Machine-learning estimates for possibly hypothetical materials:

We ran ML-r²SCAN+rVV10 with HSE06 band edges on the gadolinium stannate (110)/tantalum pentoxide (110) interface (remark: 4f levels left out) and found that its VBM of Gd2Sn2O7 relative to Ta2O5 is -0.45 eV.

When the gallium antimonide (110)/Bi2Te2Se(0001) interface is calculated with ML-r²SCAN+rVV10 with HSE06 band edges, the VBM of GaSb relative to Bi2Te2Se is 0.83 eV.

When the tin dioxide (100)/LiAlGe(110) interface is calculated with ML-r²SCAN+rVV10 with HSE06 band edges, the VBM of SnO2 relative to LiAlGe is -3.54 eV.

We ran ML-r²SCAN+rVV10 with HSE06 band edges on the SrGa2Te4(010)/thallium iodide (010) interface and found that its VBM of SrGa2Te4 relative to TlI is 0.74 eV.

We ran ML-r²SCAN+rVV10 with HSE06 band edges on the copper cadmium tin sulfide (001)/indium monosulfide (100) interface and found that its VBM of Cu2CdSnS4 relative to InS is 1.65 eV.

We ran ML-r²SCAN+rVV10 with HSE06 band edges on the zinc germanium nitride (010)/lead sulfide (100) interface and found that its VBM of ZnGeN2 relative to PbS is -1.46 eV.

We ran ML-r²SCAN+rVV10 with HSE06 band edges on P4/nmm SrHBr(001) on P-3m1 AgScSe2(10-10) and found that its VBM of SrHBr relative to AgScSe2 is -1.37 eV.

We ran ML-r²SCAN+rVV10 with HSE06 band edges on P21/m ZrSe3(001) on Fm-3m Rb2TeCl6(111), fit 2 and found that its VBM of ZrSe3 relative to Rb2TeCl6 is 0.85 eV.

When the gadolinium tantalate (010)/copper(I) chloride (110) interface is calculated with ML-r²SCAN+rVV10 with HSE06 band edges (remark: 4f levels left out), the VBM of GdTaO4 relative to CuCl is -2.86 eV.

We ran ML-r²SCAN+rVV10 with HSE06 band edges on the AlGaN2(100) [wurtzite (11-20)]/cadmium telluride (100) interface and found that its VBM of AlGaN2 relative to CdTe is -1.43 eV.

When the KLaTe2(01-12)/hexagonal gallium nitride (10-10) interface is calculated with ML-r²SCAN+rVV10 with HSE06 band edges, the VBM of KLaTe2 relative to GaN is 1.11 eV.

When the gold(III) oxide (010)/zinc telluride (110) interface is calculated with ML-r²SCAN+rVV10 with HSE06 band edges, the VBM of Au2O3 relative to ZnTe is -0.98 eV.

When the barium stannate (100)/BaSiN2(010) interface is calculated with ML-r²SCAN+rVV10 with HSE06 band edges, the VBM of BaSnO3 relative to BaSiN2 is -2.20 eV.

We ran ML-r²SCAN+rVV10 with HSE06 band edges on Pmc21 InGaN2(010) [wurtzite (10-10)] on P42/nmc HfO2(001) and found that its VBM of InGaN2 relative to HfO2 is 2.39 eV.

When the Ba4As2O(101)/gallium(II) sulfide (0001) interface is calculated with ML-r²SCAN+rVV10 with HSE06 band edges, the VBM of Ba4As2O relative to GaS is 1.89 eV.

When the SiC2N4(100)/thallium hexachloroplatinate (100) interface is calculated with ML-r²SCAN+rVV10 with HSE06 band edges, the VBM of SiC2N4 relative to Tl2PtCl6 is -0.16 eV.